Estimates for ideal, clean interfaces

V2C(110) on a SiO2(001) (P41212) substrate / ML-r2SCAN+rVV10 (remark: this method failed a lab check: work of separation) / work of separation per unit area: 3.09 J/m2
NaRhO2(0001) on a La4Ti3O12(01-12) substrate / ML-r2SCAN+rVV10 / work of separation per unit area: 1.15 J/m2
AuZn(111) on a Pt2Si3(0001) substrate / ML-r2SCAN+rVV10 / work of separation per unit area: 2.33 J/m2
ScSi(111) on a Mg(10-10) substrate / ML-r2SCAN+rVV10 / work of separation per unit area: 1.58 J/m2
NiB(010) on a Mo2N(101) substrate / ML-r2SCAN+rVV10 / work of separation per unit area: 3.91 J/m2
NiTiO3(10-11) on an AlF3(01-12) substrate / ML-r2SCAN+rVV10 / work of separation per unit area: 1.19 J/m2
RuAl(110) on YTaO4(010) (M′-fergusonite structure) / ML-r2SCAN+rVV10 (remark: this method failed a lab check: a work of adhesion's change between two substrates) / interface separation energy: 1.15 J/m2
Fe(111) on a TiSi2(021) (Cmcm) substrate / ML-r2SCAN+rVV10 / work of separation per unit area: 4.41 J/m2
P4/mmm MnGa(001) on F-43m GaN(100) / ML-r2SCAN+rVV10 (remark: this method failed a lab check: work of separation) / work of separation per unit area: 4.19 J/m2
RbBr(100) on a BAs(100) substrate / ML-r2SCAN+rVV10 / work of separation per unit area: 0.4 J/m2
Pt(111) bonded to Mo-terminated MoB2(0001) / ML-r2SCAN+rVV10 (remark: this method has passed no lab check, and failed one on pairs that react) / interface separation energy: 4.96 J/m2
ZnSe(110) on a Sr3GeO(100) substrate / ML-r2SCAN+rVV10 / work of separation per unit area: 1.38 J/m2
Pm-3m RuAl(100) on R-3m NaHF2(11-20) / ML-r2SCAN+rVV10 (remark: this method failed a lab check: work of separation) / work of separation per unit area: 0.9 J/m2
PdCu3(111) on an InSb(110) substrate / ML-r2SCAN+rVV10 (remark: this method failed a lab check: work of separation) / work of separation per unit area: 1.65 J/m2
Nb(110) on ScB2(10−11) (aluminium diboride structure) / ML-r2SCAN+rVV10 (remark: this method has passed no lab check, and failed one on pairs that react) / interface separation energy: 3.46 J/m2
Mo5Si3(110) on a Ca3SnO(110) substrate / ML-r2SCAN+rVV10 (remark: this method failed a lab check: work of separation) / work of separation per unit area: 1.74 J/m2
fcc Co(100) on a Na2PtO2(001) substrate / ML-r2SCAN+rVV10 (remark: this method failed a lab check: work of separation) / work of separation per unit area: 1.08 J/m2
MgH2(110) on a VFeSb(110) substrate / ML-r2SCAN+rVV10 / work of separation per unit area: 1.58 J/m2
Ti2GaC(0001) on a GaSb(110) substrate / ML-r2SCAN+rVV10 (remark: this method failed a lab check: work of separation) / work of separation per unit area: 2.83 J/m2
Cs(110) on a Cd(0001) substrate / ML-r2SCAN+rVV10 / work of separation per unit area: 0.6 J/m2
Pm-3m CoGa(110) on Pca21 HfO2(110) / ML-r2SCAN+rVV10 (remark: this method failed a lab check: work of separation) / work of separation per unit area: 1.51 J/m2
Ce(111) on N-ended Ta2N(−12−11) (ε-Fe2N structure) / ML-r2SCAN+rVV10 (remark: this method has passed no lab check, and failed one on pairs that react) / interface separation energy: 3.28 J/m2
Ni3Si(100) on a TiGe2(010) substrate / ML-r2SCAN+rVV10 / work of separation per unit area: 3.9 J/m2
R-3c TeO3(01-12) on Pnma Sr3SiO(010) / ML-r2SCAN+rVV10 / work of separation per unit area: 5.09 J/m2
ZrPtGe(101) on a Ti3B4(001) substrate / ML-r2SCAN+rVV10 / work of separation per unit area: 3.13 J/m2
P-6m2 ZrTe(10-10) on C2/m Hf2Te(001) / ML-r2SCAN+rVV10 / work of separation per unit area: 0.79 J/m2
TbAs(100) on a ThGe(100) substrate / ML-r2SCAN+rVV10 / work of separation per unit area: 1.76 J/m2
Rb2S3(010) on a TmOI(001) substrate / ML-r2SCAN+rVV10 / work of separation per unit area: 0.31 J/m2
Ni(111) bonded to Si2N2O(010) / ML-r2SCAN+rVV10 (remark: this method failed its lab check) / interface separation energy: 2.46 J/m2
TmAu(110) on a trigonal SiO2(10-11) substrate / ML-r2SCAN+rVV10 (remark: this method failed a lab check: work of separation) / work of separation per unit area: 3.05 J/m2
Ni5Ge3(110) on a MnAs(10-10) substrate / ML-r2SCAN+rVV10 / work of separation per unit area: 2.12 J/m2
Bi(01-12) on an Ag2GeS3(110) substrate / ML-r2SCAN+rVV10 (remark: this method failed a lab check: work of separation) / work of separation per unit area: 0.62 J/m2